Surrogate-model predictions

Crystal, Space group, Case, Method, Remark, Result
β-SiC, -, nearest-neighbor Ge_Si–Al_Si pair, ML-HSE06, -, "pair binding energy (Al_Si^0 + Ge_Si^0 → (Al_Si–Ge_Si)^0, > 0 is attractive) -0.05 eV"
diamond cubic Si, Fd-3m, complex formed by vanadium at a substitutional site and bismuth at a substitutional site, ML-HSE06, -, "pair binding energy (neutral pair from neutral constituents, > 0 is attractive) 1.05 eV"
CuAu-I ordered In0.5Ga0.5As, P-4m2, "nearest-neighbor Mo_Ga–Al_Ga pair, alloy with ordered site occupancy", ML-estimated HSE06, shallow levels aren't counted, ε(+1/0) − Ev 0.48 eV
beta-Si3N4, -, nearest-neighbor Si_N–Re_Si pair, ML-predicted HSE06, -, "pair binding energy (Re_Si^+2 + Si_N^+2 → (Re_Si–Si_N)^+4, > 0 is attractive) 0.44 eV"